ML-r2SCANh predicts that Al4BaAs2O12 (I4/m) (remark: without LO-TO splitting) has a highest-frequency Γ mode without LO–TO splitting of 852 cm-1. ML-r2SCAN+U predicts that Ni2Ti11P2O21 (P-31m) (remark: without LO-TO splitting) has a highest-frequency Γ mode without LO–TO splitting of 813 cm-1. ML-r2SCAN+U predicts that RbVO5AsCl (P4/nmm) (remark: without LO-TO splitting) has a highest-frequency Γ mode without LO–TO splitting of 1054 cm-1. ML-r2SCAN+rVV10 predicts that CsGaTeS (Cm) (remark: without LO-TO splitting) has a highest-frequency Γ mode without LO–TO splitting of 372 cm-1.